Approximate values: calculated results with some random noise added.

For Ga diffusing interstitially in SnO2 (#136, rutile, q=+3), the approximate DFT (r2SCAN) migration barrier (along [0 0 1]) is 0.07 eV.
Question: For Ge diffusing interstitially in SiC (#216, 3C, q=+4), what is the migration barrier (in all three dimensions) in approximate DFT (r2SCAN)? Answer: 4.24 eV.
For the migration barrier (in all three dimensions) of Sn diffusing interstitially in MgO (q=+2), approximate hybrid DFT (HSE06) yields about 2.06 eV.
For Au migration by the vacancy mechanism in CoSi2 (Fm-3m, fluorite-type, on Co's site, paired with a vacancy of Co), the migration barrier (in all three dimensions) expected from approximate DFT (r2SCAN) is about 2.69 eV.
Using approximate DFT (r2SCAN), we find that the migration barrier (within the (0 0 1) plane) for diffusion of O-site Cl via O vacancies in BeO (#186, wurtzite, q=+1) (remark: At the highest saddle the closed shell isn't the lowest electronic state) is about 5.31 eV.
Applied to Re migration by the vacancy mechanism in CoSi2 (Fm-3m, fluorite-type, on Co's site, paired with a vacancy of Co), approximate DFT (r2SCAN) gives the migration barrier (in all three dimensions) as about 2.67 eV.
For Co diffusing interstitially in Ge (q=+1, unpaired electrons: 2) (remark: The search reached its limit of time before it had tried every likely hop, so a lower path is likelier than usual), we find the approximate hybrid DFT (HSE06) migration barrier (in all three dimensions) to be 0.72 eV.
The value we adopt for the approximate DFT (r2SCAN) migration barrier (along [0 1 0]) of diffusion of O-site F via O vacancies in Ga2O3 (#12, β-phase, q=+3) (remark: The guest and the vacancy have formal charges of one sign, so they may repel, and be kept together only by the definition) is 0.84 eV.
When Ni diffusing interstitially in Al2O3 (#12, θ-phase, q=+2, unpaired electrons: 2) is treated with approximate DFT (r2SCAN), the migration barrier (along [0 1 0]) is 0.20 eV.
Method: approximate hybrid DFT (HSE06); property: migration barrier (in all three dimensions); structure: Al diffusing interstitially in CaF2 (#225, fluorite-type, q=+3) (remark: 2 of the search's elastic bands or relaxations gave no result, which could hide a lower path); value: 1.6 eV.
Our approximate DFT (r2SCAN) estimate of the migration barrier (in all three dimensions) for Sn diffusing interstitially in ZnTe (q=0) is 0.2 eV.
In the case of N diffusing interstitially in ZrSiO4 (#141, zircon-type, q=-3), the migration barrier (in all three dimensions) from approximate hybrid DFT (HSE06) is about 1.36 eV.
Checked the approximate DFT (r2SCAN) migration barrier (within the (0 0 1) plane) for Ta diffusing interstitially in BN (#194, hexagonal, q=+2, unpaired electrons: 3) and got about 1.72 eV.
We report the approximate hybrid DFT (HSE06) migration barrier (in all three dimensions) for Mg diffusing interstitially in Sc2O3 (#206, bixbyite, q=+2) (remark: 1 of the search's elastic bands or relaxations gave no result, which could hide a lower path) as 1.3 eV.
The approximate DFT (r2SCAN) functional places the migration barrier (in all three dimensions) for O migration by the interstitial mechanism in CdTe (F-43m, zinc-blende, charge 0) at about 1.1 eV.
At the approximate DFT (r2SCAN) level, the migration barrier (within the (0 0 1) plane) for S migration by the interstitial mechanism in BN (P63/mmc, hexagonal, charge -2) is 1.1 eV.
For a system consisting of B diffusing interstitially in La2O3 (#164, hexagonal, q=-1, unpaired electrons: 2) (remark: If the spin changes on the way, to 0 unpaired electrons, the barrier in r2SCAN could be as low as 1.32 eV; If the spin changes on the way, to 0 unpaired electrons, the barrier in HSE06 could be as low as 1.39 eV), the approximate DFT (r2SCAN) migration barrier (within the (0 0 1) plane) is 1.4 eV.
